These calculated values have been blurred a little, so none is exact

Calculations on a nearest-neighbor pair of a missing Si atom and S replacing a Si atom in diamond cubic Si in Fd-3m with approximate HSE06 yield a complex binding energy, S_Si(+1) + v_Si(0) → S_Si–v_Si(+1) of 2.88 eV. With approximate HSE06, we obtain for O in place of one N atom beside a F_N substitution in wurtzite GaN a charge-conserving binding energy for F_N(+2) + O_N(+1) → F_N–O_N(+3) of -0.83 eV.